crystal & symmetry & functional & predicted volume deformation potential of the minimum direct band gap [eV] \\
\hline
triclinic Au6Zn12Ca2SrO24 & P1 & ML-r2SCAN & -0.9 \\
orthorhombic Na4GeSi2O7F2 & Imma & ML-r2SCAN+U & -5.4 \\
Sr2Ca2As2O & I4/mmm & ML-r2SCAN+rVV10 & 1.8 \\
triclinic Mg4SiN4 & P-1 & ML-r2SCAN & -5.1 \\
orthorhombic Bi2TeS2 & Pnma & ML-r2SCAN+rVV10 & 2.4 \\
rhombohedral Pt3TeO8 & R-3m & ML-r2SCAN+rVV10 & 0.7 \\
hexagonal CoCd2Nb2Se6O2 & P6_3 & ML-r2SCAN+U & 1.1 \\
monoclinic Be4SiN4 & P2_1/c & ML-r2SCAN & 0.0 \\